Calculated results with some random noise added

wurtzite GaN, Li_Ga substitutional defect with one Li atom in place of a host Ga atom as its nearest neighbour / approximate HSE06 (remark: Li_Ga–Li_Ga(-4) may not be converged) / ε(-3/-4) above the valence band maximum: 2.57 eV
wurtzite BeO (P63mc), complex of substitutional B on the Be site and a vacancy on the O sublattice at nearest-neighbour separation / approximate HSE06 (remark: B_Be–v_O(-3) can rearrange into a lower defect; B_Be–v_O can rearrange into a lower defect) / energy of the -1/-3 transition above the valence band top: 8.51 eV
bixbyite In2O3 (Ia-3), substitutional N on the O sublattice next to a Zr_In substitution / approximate HSE06 / ε(+2/0) above the valence band maximum: 0.94 eV
zinc-blende InP, C_P substitution next to a Cd_In substitution / approximate HSE06 (remark: C_P–Cd_In can rearrange into a lower defect) / transition level above valence band (-1/-2): 0.65 eV